# A fitted model's guesses for possibly hypothetical materials (not simulated directly)

With ML-r2SCAN, we obtain for Cs2In2As2O (space group C2/m) a r2SCAN high-frequency relative permittivity of 6.55.
Calculations on Cs4Sr8AlTa10ReO40 (space group P4/m) with ML-r2SCAN yield a predicted E_gap of 1.61 eV.
With ML-r2SCAN, we obtain for Ho2Sc4B9 (space group Cmcm) a heat of formation of -0.70 eV atom⁻¹.
Calculations on a crystalline Nb3ScC4/a-ZrO2 stack, with 7 O/nm² at the interface with ML-r2SCAN (remark: a learned potential made the glass; this method failed a lab check) yield an effective work function (EWF) of 3.79 eV.
Calculations on an isolated Ru solute atom in face-centered cubic platinum with ML-r2SCAN yield an impurity solution energy relative to its pure element of -0.08 eV.
With ML-r2SCAN+rVV10, we obtain for In4GaCo6Ag3Te19 (space group P63/mmc) an unscreened plasma frequency of 1.28 eV.
Calculations on the barium strontium germanide Ba3SrGe2 (space group P21/m) with ML-r2SCAN+rVV10 yield a B_0 of 25.3 GPa.
Calculations on Ir(111) on KCl(110) (rock salt structure) with ML-r2SCAN+rVV10 with HSE06 band edges yield an n-type barrier height of 3.27 eV.
With ML-r2SCAN+rVV10, we obtain for amorphous Si31.7Y8.4O27.5N32.3 (remark: a learned potential made the glass) an energy of formation from the elements of -2.07 eV atom⁻¹.
With ML-r2SCAN with hybrid band edges, we obtain for the a-Y0.9Al0.1O1.5–single-layer WSe2 interface (remark: a learned potential made the glass; this method failed a lab check) an E_c(insulator) - E_c(semiconductor) of 2.71 eV.
With ML-r2SCAN, we obtain for La3Sn15AsPd3Rh4 (space group P2/m) an unscreened plasma frequency of 3.08 eV.
Calculations on a stack with a mixed oxide of scandium (75%) and cerium (25%) between amorphous SiO2 and amorphous HfO2 with ML-r2SCAN (remark: a learned potential made the glass; this method failed a lab check; the HfO2 is largely crystalline) yield a threshold-voltage change (ΔV_TH) of -0.304 V.
Calculations on Li2Ca2ReIO10 (space group C2/c) with ML-r2SCAN yield a m_e* of 3.0 m_e.
Calculations on amorphous gallium-silicon-tellurium-selenium (15 at.% Ga, 8 at.% Si, 13 at.% Te and 64 at.% Se) with ML-r2SCAN+D3 (remark: a learned potential made the glass) yield a predicted E_gap (excl. tail states) of 1.32 eV.
Calculations on Bi(0001) on Pt-ended PtCoO2(0001) (delafossite structure) with ML-r2SCAN+rVV10 (remark: this method failed a lab check) yield a work of separation of 2.80 J m⁻².
With ML-r2SCAN+U, we obtain for NiCoGeO4 (space group Imma) a shear elastic modulus of 85 GPa.
With ML-r2SCAN and r2SCAN+rVV10, we obtain for Ca5SeTe4 (space group C2/m) a static k value of 11.4.
Calculations on TiS3 (001) on AlInAs2 (100) [zincblende (110)], lattice match 2 with ML-r2SCAN+rVV10 with HSE06 band edges yield an E_v(film) - E_v(substrate) of -0.45 eV.
Calculations on RbPb2I4Br(011) surface (space group P21/c) with ML-r2SCAN yield an E_vac − E_VBM of 6.36 eV.
With ML-r2SCAN with hybrid band edges, we obtain for amorphous In2O3 on SiGe3 (remark: a learned potential made the glass; this method failed a lab check) an E_c(insulator) - E_c(semiconductor) of -1.16 eV.
With ML-HSE06, we obtain for intermetallic ZrPt2Ga3 (space group P-4m2) a predicted E_gap of 0.00 eV.
Calculations on the barium hafnium phosphide BaHfP2 (space group I-42d) (at 300 kelvin) with ML-r2SCAN yield a monoisotopic lattice thermal conductivity of 2.27 W m⁻¹ K⁻¹.
With an ML model of a learned potential, we obtain for amorphous germanium-silicon-tellurium-sulfur (56 at.% Ge, 10 at.% Si, 15 at.% Te and 19 at.% S) a density of 4.27 g/cm3.
Calculations on BaCaAsCl (space group C2) with ML-HSE06 yield a predicted E_gap of 2.06 eV.
With ML-r2SCAN, we obtain for TiV2O4 (space group Fd-3m) a B_0 of 183 GPa.
Calculations on PMnPdO4 (space group Imma) with ML-r2SCAN+U yield a predicted E_gap of 0.14 eV.
With ML-r2SCAN, we obtain for Er3Si5 on AlN(10-10) an interfacial energy σ of 1.33 J m⁻².
Calculations on PrYAl6Cu (space group I4mm) with ML-r2SCAN yield an unscreened plasma frequency of 3.98 eV.
Calculations on intermetallic ScIn2(001) surface (space group I41/amd) with an ML model of the study of adsorption in HSE06+D4 (starting from r2SCAN's structures) yield an E_ads(H) from HSE06+D4 of -0.09 eV.
Calculations on B-terminated W2B (001) covered by Os (0001) with ML-r2SCAN+rVV10 (remark: this method failed a lab check) yield a work of separation of 5.23 J m⁻².
With ML-r2SCAN, we obtain for the (01-15) surface of Fe9Ge (space group R-3m) a γ_surf of 2.35 J m⁻².
With ML-r2SCAN, we obtain for the yttrium rhodium sulfide Y3RhS6 (space group R3) a predicted E_gap of 1.51 eV.